Surrogate-model predictions

A Ca–Fe defect pair (Ca$_\text{Hf}$–Fe$_\text{i}$) in o-HfO$_{2}$ in Pca2$_{1}$, orthorhombic was studied in ML-predicted HSE, where its complex binding energy (> 0 is attractive) for (Ca$_\text{Hf}$-Fe$_\text{i}$)$^{3+}$ formed from Ca$_\text{Hf}^{0}$ + Fe$_\text{i}^{3+}$ equals 1.09 eV. A Ta–F defect pair (Ta$_\text{Ga}$–F$_\text{i}$) in monoclinic Ga$_{2}$O$_{3}$ was studied in surrogate HSE, where its complex binding energy (> 0 is attractive) for (Ta$_\text{Ga}$-F$_\text{i}$)$^{+}$ formed from Ta$_\text{Ga}^{2+}$ + F$_\text{i}^{-}$ equals 1.23 eV. Within surrogate HSE, a Cl–Ni defect pair (Cl$_\text{i}$–Ni$_\text{i}$) in diamond cubic Si is found to have a complex binding energy (> 0 is attractive) for neutral pair from neutral constituents of 0.32 eV. Within surrogate HSE, a Cr–O defect pair (Cr$_\text{i}$–O$_\text{i}$) in HfZrO$_{4}$ (hafnium zirconium oxide) in Pc, monoclinic (alloy with ordered site occupancy) is found to have a complex binding energy (> 0 is attractive) for (Cr$_\text{i}$-O$_\text{i}$)$^{4+}$ formed from Cr$_\text{i}^{4+}$ + O$_\text{i}^{0}$ of 0.54 eV. A Bi–P defect pair (Bi$_\text{Si}$–P$_\text{Si}$) in 4H-SiC in P6$_{3}$mc, hexagonal was studied in estimated HSE, where its complex binding energy (> 0 is attractive) for n-type limit, E$_{F}$ = E$_{c}$ equals 0.55 eV. Within ML-HSE, a Te–Zn defect pair (Te$_\text{O}$–Zn$_\text{Al}$) in alpha-Al$_{2}$O$_{3}$ is found to have a complex binding energy (> 0 is attractive) for neutral pair from neutral constituents of 2.22 eV. Within estimated HSE, a P–Be defect pair (P$_\text{B}$–Be$_\text{i}$) in hexagonal BN is found to have a complex binding energy (> 0 is attractive) for (P$_\text{B}$-Be$_\text{i}$)$^{2+}$ formed from P$_\text{B}^{0}$ + Be$_\text{i}^{2+}$ of 1.24 eV.